Estimates for ideal, clean interfaces

estimated r2SCAN+rVV10 run on C2/c LiTa₃O₈ (110) with a Fd3̄m Ca₂Ta₂O₇ (110) overlayer finished: work per unit area to separate the interface into two free surfaces = 1.23 J/m2
estimated r2SCAN+rVV10 run on P6₃/mmc Li₃P (101̄0) with a Pnma Co₂Si (101) overlayer (remark: this method failed a lab check: work of separation) finished: work per unit area to separate the interface into two free surfaces = 1.81 J/m2
estimated r2SCAN+rVV10 run on P-43m Cu3TaTe4(100) on Pm-3m KTaO3(110) finished: work per unit area to separate the interface into two free surfaces = 0.66 J/m2
estimated r2SCAN+rVV10 run on P3̄m1 Pr₂O₃ (0001) with a Fm3̄m ScAs (100) overlayer (remark: this method failed a lab check: work of separation) finished: work per unit area to separate the interface into two free surfaces = 1.14 J/m2